Estimates from a network trained on simulations for real and hypothetical materials (not calculations)

Au$_2$V$_2$LuCa$_4$ in #139 / ML-r²SCAN / G 21.7 GPa
Mn$_3$YGe$_2$ in #191 / ML-r²SCAN / G 63 GPa
Hf4U3GeSe13 in R3 / ML-r²SCAN+rVV10 / G 23.4 GPa
In$_2$AuCu in #38 / ML-r²SCAN / G 23.0 GPa
Bi$_2$HgO$_4$ in #15 / ML-r²SCAN+rVV10 / G 19.6 GPa
Cu$_6$ZrBa$_2$ in #71 / ML-r²SCAN / G 17.9 GPa
AuK$_4$OCl in #14 / ML-r²SCAN+rVV10 / G 8.8 GPa
C28H22Cd3O20V4 in P-1 / ML-r²SCAN+rVV10 / G 10.9 GPa
Ca7TiO16 in P-3m1 / ML-r²SCAN+U+rVV10 / G 47.0 GPa
BeCa$_6$Ta in #225 / ML-r²SCAN / G 12.1 GPa
Ga$_{12}$Cd$_3$Se$_2$S$_{22}$ in #20 / ML-r²SCAN / G 21.3 GPa
VSrO$_3$F in #190 / ML-r²SCAN+rVV10 / G 35.5 GPa
ThHf$_4$Pb$_5$O$_{15}$ in #148 / ML-r²SCAN / G 50 GPa
ordered KTe$_{0.5}$Se$_{1.5}$ in #14 / ML-r²SCAN+rVV10 / G 6.7 GPa
VZrGa in I4mm / ML-r²SCAN / G 63 GPa
La35Mn3Sn14Sb8 in P4mm / ML-r²SCAN / G 28.2 GPa